GaIn3Sb4 (space group P-43m, cubic), Ni at an interstitial site (Ni(i)) by ML-r²SCAN+rVV10, against HSE06's band edges => deepest defect level measured from the nearest band edge 0.10 eV
In28CdAs14Se22 (space group C2, monoclinic), substitutional Cu on the As site (CuAs) by ML-r²SCAN+rVV10, against HSE06's band edges => deepest defect level measured from the nearest band edge 0.35 eV
magnesium metatitanate (space group Cmcm, orthorhombic), Cu at an interstitial site (Cu(i)) by ML-r²SCAN, against HSE06's band edges => deepest defect level measured from the nearest band edge 1.6 eV
Sc2GeTe4 (space group C2/m, monoclinic), substitutional Ga on the Sc site (GaSc) by ML-r²SCAN+rVV10, against HSE06's band edges => deepest defect level measured from the nearest band edge 0.19 eV
ZnCd2S3 (space group Imm2, orthorhombic), substitutional Li on the Cd site (LiCd) by ML-r²SCAN, against HSE06's band edges => deepest defect level measured from the nearest band edge 0.36 eV
Sr2La2Se5 (space group P-3m1), interstitial H by ML-r²SCAN, against HSE06's band edges => deepest defect level measured from the nearest band edge 1.0 eV
SnMg2GeP4 (space group I-4, tetragonal), substitutional Cu on the Ge site (CuGe) by ML-r²SCAN, against HSE06's band edges => deepest defect level measured from the nearest band edge 1.0 eV
TiPbI6 (space group P-1, triclinic), N at an interstitial site (N(i)) by ML-r²SCAN+rVV10, against HSE06's band edges => deepest defect level measured from the nearest band edge 0.7 eV
Nb3K2Cl9 (space group C2/m, monoclinic), S at an interstitial site (S(i)) by ML-r²SCAN+rVV10, against HSE06's band edges => deepest defect level measured from the nearest band edge 0.6 eV
CuAg2AsO4 (space group P1, triclinic), C at an interstitial site (C(i)) by ML-r²SCAN, against HSE06's band edges => deepest defect level measured from the nearest band edge 0.41 eV
Cu2Ba2S3 (space group C2/m, monoclinic), H at an interstitial site (H(i)) by ML-r²SCAN+rVV10, against HSE06's band edges => deepest defect level measured from the nearest band edge 0.6 eV
AuHgLaCaO4 (space group P2/m, monoclinic), substitutional Th on the Ca site (ThCa) by ML-r²SCAN, against HSE06's band edges => deepest defect level measured from the nearest band edge 1.1 eV